Estimates, from a fitted model

For each compound: ML-estimated minimum direct gap [eV]; ML-estimated melting temperature [K]; ML-estimated band gap energy [eV]; ML-estimated bulk modulus B [GPa]; ML-estimated formation enthalpy per atom [eV/atom]
Ca2C = 1.5, 1600, 1.5, 51, -0.19
Cd0.3P0.7 = 2.4, 1100, 1.9, 54, -0.19
HgHoCuSe3 = 1.4, 1200, 1.4, 52, -1.0
Zn3AsN = 1.0, 1300, 0.8, 100, -0.17
(BH3NH3)3Bi2Br9 = 3.3, 480, 2.4, 13, -0.52
CsBaPS4 = 3.9, 1200, 4.0, 20, -1.5
RbSe = 2.3, 880, 1.9, 16, -1.1
Al0.67Ga1.33O3 (R-3c) = 6.5, 1900, 6.1, 230, -2.7
BN0.98As0.02 = 5.9, 1900, 5.5, 260, -1.3
RbCu3PS5 = 2.8, 1100, 2.5, 55, -0.59
B1.02In1.96Pd0.72Ir0.3P4 = 1.5, 1200, 1.0, 100, -0.31
BaSb = 1.1, 1500, 0.49, 31, -1.1
BiS0.49Se0.51I = 1.4, 800, 1.4, 23, -0.38
In0.1Sn0.9S (Pnma) = 1.3, 980, 1.1, 34, -0.50
Mg6PbSe10 = 1.9, 1200, 1.7, 47, -1.0
Sb0.75P2.25Ag2S2 (R-3m) = 1.6, 900, 1.5, 44, -0.19